# Surrogate-model predictions for real and hypothetical materials (not simulated directly)

Calculations on Sr2GePd (Cmcm) with ML-r²SCAN yield a cohesive energy of 3.53 eV/atom.

Calculations on Sc4BeN2 (Cmcm, No. 63) with ML-r²SCAN yield a cohesive energy of 5.41 eV/atom.

With ML-r²SCAN+rVV10, we obtain for Ac2MgHfS6 (P21/c, No. 14) a cohesive energy of 5.72 eV/atom.

Calculations on Ta2Si3 (P4/m, No. 83) with ML-r²SCAN yield a cohesive energy of 6.35 eV/atom.

Calculations on NiMo3Fe4 (Im-3m, No. 229) with ML-r²SCAN yield a cohesive energy of 4.83 eV/atom.

Calculations on Mn2NiAs2 (Ibam, No. 72) with ML-r²SCAN yield a cohesive energy of 3.75 eV/atom.

Calculations on Fe3CoPt16 (P4/mmm, No. 123) with ML-r²SCAN yield a cohesive energy of 5.74 eV/atom.

Calculations on SrAg2Br4 (C2/m, No. 12) with ML-r²SCAN+rVV10 yield a cohesive energy of 3.21 eV/atom.

Calculations on Mg2AgIn (Pmm2, No. 25) with ML-r²SCAN yield a cohesive energy of 2.29 eV/atom.

With ML-r²SCAN, we obtain for K2TaSbO6 (Pmna, No. 53) a cohesive energy of 5.25 eV/atom.

Calculations on FeBi6Ge4 (P-3m1) with ML-r²SCAN yield a cohesive energy of 2.90 eV/atom.

With ML-r²SCAN, we obtain for CsNi2As2 (C2/m, No. 12) a cohesive energy of 3.59 eV/atom.

Calculations on Mn3Pd12Co (P4/mmm, No. 123) with ML-r²SCAN yield a cohesive energy of 4.23 eV/atom.

With ML-r²SCAN+rVV10, we obtain for C10H22P2O (C2/c, No. 15) a cohesive energy of 4.14 eV/atom.

Calculations on LaPaPdSe4S2 (Pm, No. 6) with ML-r²SCAN+rVV10 yield a cohesive energy of 5.02 eV/atom.

Calculations on Sc2Mn3Te3O18 (P321) with ML-r²SCAN+rVV10 yield a cohesive energy of 5.00 eV/atom.

With ML-r²SCAN, we obtain for Zr2TaMo (P-31m, No. 162) a cohesive energy of 6.21 eV/atom.

With ML-r²SCAN+rVV10, we obtain for Cs3Al12O5As9 (P-42m, No. 111) a cohesive energy of 4.47 eV/atom.

With ML-r²SCAN, we obtain for Sr3La6CoNi2Pt3 (P4/mmm, No. 123) a cohesive energy of 4.52 eV/atom.

Calculations on ordered MgIr2In0.5Ga0.5 (Immm, No. 71) with ML-r²SCAN yield a cohesive energy of 5.03 eV/atom.

With ML-r²SCAN, we obtain for Ru4AlB4 (P-31m, No. 162) a cohesive energy of 6.33 eV/atom.

With ML-r²SCAN+rVV10, we obtain for ordered Ga2Se0.5S2.5 (Pmmn, No. 59) a cohesive energy of 3.77 eV/atom.

With ML-r²SCAN, we obtain for TlY4InTiNb4O20 (P-1, No. 2) a cohesive energy of 6.62 eV/atom.

With ML-r²SCAN+rVV10, we obtain for GaCN2 (I-42d, No. 122) a cohesive energy of 5.17 eV/atom.